ML-r2SCAN+U predicts that BaO$_{16}$Ti$_{8}$ in No. 2 has an energy of formation of -3.32 eV/atom.

ML-r2SCAN+rVV10 predicts that AlBiCa$_{2}$PdSb$_{2}$ in No. 15 has an energy of formation of -0.78 eV/atom.

ML-r2SCAN+rVV10 gives Ag$_{3}$Br$_{2}$Cl in No. 156 an energy of formation of -0.44 eV/atom.

ML-r2SCAN+rVV10 predicts that Ge$_{3}$H$_{2}$S$_{7}$ in No. 14 has an energy of formation of -0.31 eV/atom.